Within ML-r2SCAN+rVV10, Si28.7Y9.6O41.3N20.4 glass (remark: a learned potential made the glass) is found to have a Young's modulus (Y) of 119 GPa.
Ti17.7Zr11Si4.7O66.7 glass was studied in ML-r2SCAN+rVV10 (remark: a learned potential made the glass), where its Young's modulus (Y) equals 118 GPa.
Within ML-r2SCAN+rVV10, In26.3Nb6Sc5.3O62.4 glass (remark: a learned potential made the glass) is found to have a Young's modulus (Y) of 107 GPa.
Zn19.1In16.1Zr7.2O57.6 glass was studied in ML-r2SCAN+rVV10 (remark: a learned potential made the glass), where its Young's modulus (Y) equals 105 GPa.
amorphous La58Nb30Ti12 oxide was studied in ML-r2SCAN+rVV10 (remark: a learned potential made the glass), where its Young's modulus (Y) equals 82 GPa.
AsSbSe glass (atomic ratio As:Sb:Se = 14:30:56) was studied in ML-r2SCAN+rVV10 (remark: a learned potential made the glass), where its Young's modulus (Y) equals 18.8 GPa.
Within ML-r2SCAN+rVV10, SnTeSe glass (atomic ratio Sn:Te:Se = 14:31:55) (remark: a learned potential made the glass) is found to have a Young's modulus (Y) of 17.1 GPa.
Within ML-r2SCAN+rVV10, AsSeS glass (atomic ratio As:Se:S = 29:62:9) (remark: a learned potential made the glass) is found to have a Young's modulus (Y) of 13.6 GPa.
Si18.8Zn11.2Al8.5O61.5 glass was studied in ML-r2SCAN+rVV10 (remark: a learned potential made the glass), where its Young's modulus (Y) equals 79 GPa.
In15.7Ga14.4Zn8.7Hf2.5O58.8 glass was studied in ML-r2SCAN+rVV10 (remark: a learned potential made the glass), where its Young's modulus (Y) equals 109 GPa.
Within ML-r2SCAN+rVV10, amorphous In62Si26Hf12 oxide (remark: a learned potential made the glass) is found to have a Young's modulus (Y) of 100 GPa.
amorphous Zn56Sn36In8 oxide was studied in ML-r2SCAN+rVV10 (remark: a learned potential made the glass), where its Young's modulus (Y) equals 112 GPa.
Ti25.7Pb5.9Nb3.1O65.2 glass was studied in ML-r2SCAN+rVV10 (remark: a learned potential made the glass), where its Young's modulus (Y) equals 92 GPa.
Within ML-r2SCAN+rVV10, amorphous Nb31Sb9Te40Se20 (remark: a learned potential made the glass) is found to have a Young's modulus (Y) of 36.1 GPa.
non-crystalline InSrCrW (atomic ratio In:Sr:Cr:W = 80:10:6:4) was studied in ML-r²SCAN (remark: a learned potential made the glass; the modulus is about 15% above a fully relaxed glass's), where its Young's modulus (Y) equals 41.7 GPa.
AlH glass (atomic ratio Al:H = 96:4, 2.381 g/cc) was studied in ML-r2SCAN+rVV10 (remark: a learned potential made the glass), where its Young's modulus (Y) equals 102 GPa.
HfCO glass (atomic ratio Hf:C:O = 64:19:17, 2.451 g/cc) was studied in ML-r2SCAN+rVV10 (remark: a learned potential made the glass), where its Young's modulus (Y) equals 164 GPa.
non-crystalline CoNi (atomic ratio Co:Ni = 85:15) was studied in ML-r²SCAN (remark: a learned potential made the glass; the modulus is about 15% above a fully relaxed glass's), where its Young's modulus (Y) equals 154 GPa.
Ca23.8Si23.8O14.1N38.2 glass was studied in ML-r2SCAN+rVV10 (remark: a learned potential made the glass), where its Young's modulus (Y) equals 119 GPa.
Within ML-r2SCAN+rVV10, amorphous B65Al19Ge11Zn5 oxide (remark: a learned potential made the glass) is found to have a Young's modulus (Y) of 43.8 GPa.
Within ML-r2SCAN+rVV10, Si35.5Al4.8O22.7N37 glass (remark: a learned potential made the glass) is found to have a Young's modulus (Y) of 193 GPa.
Within ML-r2SCAN+rVV10, Te16.9Zr9.4Zn7.9Hf1.8O64 glass (remark: a learned potential made the glass) is found to have a Young's modulus (Y) of 66 GPa.
Within ML-r2SCAN+rVV10, GeAsTe glass (atomic ratio Ge:As:Te = 22:30:48) (remark: a learned potential made the glass) is found to have a Young's modulus (Y) of 22.4 GPa.
Within ML-r2SCAN+rVV10, amorphous In60Sn27Al13 oxide (remark: a learned potential made the glass) is found to have a Young's modulus (Y) of 117 GPa.